Estimated by a model fitted to DFT

Compound & Method & Remark & W_sep [J/m^2] \\
\hline
magnesium carbonate (10−14)/CuAu(101) interface & estimated r²SCAN+rVV10 & this method failed a lab check: a work of adhesion's change between two substrates & 0.6 \\
lithium niobite (0001) [P6_3/mmc] deposited on BaCu2O2(001) [I4_1/amd] & estimated r²SCAN+rVV10 & - & 1.5 \\
P-4m2 AlInP2(112) [zincblende (110)] on Fm-3m SrTe(100) & estimated r²SCAN+rVV10 & - & 0.4 \\
yttrium monosilicide (010) [Cmcm] deposited on Ni5Ge3(100) [C2] & estimated r²SCAN+rVV10 & - & 3.1 \\
technetium(0001) [P6_3/mmc] deposited on cobalt(0001) [P6_3/mmc] & estimated r²SCAN+rVV10 & - & 4.7 \\
Nb4AlC3(0001) [P6_3/mmc] deposited on cobalt monosilicide (111) [P2_13] & estimated r²SCAN+rVV10 & - & 4.8 \\
Ti3O(0001) [P-31c] deposited on potassium oxide (111) [Fm-3m] & estimated r²SCAN+rVV10 & this method failed a lab check: work of separation & 0.6 \\
zirconium diselenide (0001) [P-3m1] deposited on tellurium dioxide (101) [P4_12_12] & estimated r²SCAN+rVV10 & - & 0.2 \\
titanium monoboride (101)/strontium(001) interface & estimated r²SCAN+rVV10 & this method has passed no lab check, and failed one on pairs that react & 1.9 \\
germanium dioxide (100) [P4_2/mnm] deposited on barium hexafluorotitanate (11-20) [R-3m] & estimated r²SCAN+rVV10 & - & 0.3 \\
lithium niobite (0001) [P6_3/mmc] deposited on strontium orthovanadate (0001) [R-3m] & estimated r²SCAN+rVV10 & - & 2 \\
Hf(0001) on Al-ended Ti2AlN(0001) (211 MAX structure) & estimated r²SCAN+rVV10 & this method has passed no lab check, and failed one on pairs that react & 3.6 \\
palladium diarsenide (111) [Pa-3] deposited on SrCaGe(001) [Pnma] & estimated r²SCAN+rVV10 & this method failed a lab check: work of separation & 1.8 \\
cadmium(0001) [P6_3/mmc] deposited on zinc sulfide (111)A [F-43m] & estimated r²SCAN+rVV10 & this method failed a lab check: work of separation & 0.7 \\
vanadium aluminum carbide (0001) [P6_3/mmc] deposited on Ag3Sn(001) [Pmmn] & estimated r²SCAN+rVV10 & - & 3.4 \\
Fm-3m Al(110) on P4/mmm NbRu(101) & estimated r²SCAN+rVV10 & - & 3.3 \\
gallium nitride (11-20) [P6_3mc] deposited on copper aluminum disulfide (110) [I-42d] & estimated r²SCAN+rVV10 & - & 0.7 \\
dimolybdenum nitride (100)/titanium nitride (001) interface & estimated r²SCAN+rVV10 & this method has passed no lab check, and failed one on pairs that react & 3.5 \\
Nb4O5(100) [P4_2/nmc] deposited on yttrium platinum antimonide (110) [F-43m] & estimated r²SCAN+rVV10 & this method failed a lab check: work of separation & 2.7 \\
LaZn(110) [Pm-3m] deposited on hafnium oxide (100) [Pca2_1] & estimated r²SCAN+rVV10 & this method failed a lab check: work of separation & 1.7 \\
HfRu(110) [Pm-3m] deposited on SrGa4(112) [I4/mmm] & estimated r²SCAN+rVV10 & - & 2.7 \\
aluminum(110) [Fm-3m] deposited on Mo3Al2C(110) [P4_132] & estimated r²SCAN+rVV10 & - & 3.4 \\
TaNi2(001) [I4/mmm] deposited on Pd3S(001) [Cmcm] & estimated r²SCAN+rVV10 & - & 4.1 \\
Rb2HgO2(001) [I4/mmm] deposited on ScNiSb(100) [F-43m] & estimated r²SCAN+rVV10 & - & 0.9 \\